Estimated by a model fitted to DFT

An interstitial vanadium atom complexed with titanium on the boron site in c-BAs was studied in ML-HSE06, where its binding energy (positive if they attract) (Ti_B(0) + vanadium_i(0) → Ti_B–vanadium_i(0)) equals 0.82 eV. The La_Mo-P_S complex in 2H-MoS2 (P63/mmc) was studied in ML-HSE06, where its binding energy (positive if they attract) (Fermi level at the conduction band's bottom) equals -0.59 eV. Substitutional W on the Zr site adjacent to one Y atom in place of a host Zr atom in ZrSiO4 (I41/amd) was studied in estimated HSE06, where its binding energy for W_Zr(-2) + Y_Zr(-1) → W_Zr–Y_Zr(-3) equals -0.48 eV. Within estimated HSE06, Cl on O's site next to Cu on Al's site in theta-Al2O3 is found to have a binding energy (positive if they attract) (between neutral defects) of 6.44 eV. The B_C-Ga_C complex in 4H-SiC was studied in estimated HSE06, where its complex binding energy, B_C(-1) + Ga_C(-1) → B_C–Ga_C(-2) equals -0.44 eV. Within surrogate HSE06, substitutional Ga on the C sublattice paired with N at a C site in cubic diamond (C) is found to have a neutral binding energy of 5.57 eV. Substitutional La on the Zr sublattice paired with Sc in place of one Zr atom in HfZrO4 (Pc) (an ordered alloy) was studied in ML-HSE06, where its energy released by the reaction La_Zr(0) + Sc_Zr(0) → La_Zr–Sc_Zr(0) equals 0.99 eV. Mg on Ga's site next to Sc on Ga's site in zinc-blende GaAs (F-43m) was studied in ML-HSE06, where its binding energy (positive if they attract) (between neutral defects) equals 0 eV. Within ML-estimated HSE06, Mg on Zr's site next to W on Zr's site in monoclinic ZrO2 (P21/c) is found to have a binding energy of the pair in charge state -2 of 0.13 eV. Within ML-estimated HSE06, Mn replacing a B atom beside Al replacing a B atom in c-BN is found to have an energy lowering upon pairing, Al_B(0) + Mn_B(+1) → Al_B–Mn_B(+1) of 0.13 eV. The Lu-on-Ti substitution in the first coordination shell of the F-on-O substitution in anatase (TiO2) was studied in ML-estimated HSE06, where its binding energy for all-neutral constituents equals 2.87 eV. Within ML-predicted HSE06, a complex of tungsten replacing a hafnium atom and an O_i interstitial in polar orthorhombic HfO2 (Pca21) is found to have a binding energy at E_F = the host's own trapped hole's level of -1.22 eV. The La_Si-Li_i pair in β-Si3N4 was studied in ML-predicted HSE06, where its binding energy of the pair in charge state +1 equals 0.6 eV. Within ML-HSE06, the Sr_La-Cl_i complex in rhombohedral LaAlO3 is found to have a E_B (neutral) of 2.35 eV. Within estimated HSE06, a complex of a Ge atom occupying a Ca site and an extra, interstitial F atom in CaF2 (Fm-3m) is found to have an energy released by the reaction Ge_Ca(0) + F_i(-1) → Ge_Ca–F_i(-1) of 0.56 eV. The V_O-Na_i complex in zircon-type HfSiO4 was studied in ML-estimated HSE06, where its complex binding energy with E_F at the conduction band's bottom equals 1.34 eV.